Estimates for ideal, clean interfaces

P213 CoSi(100) on Cmcm HfGe2(010) by surrogate r²SCAN+rVV10 => work of separation 2.97 J/m²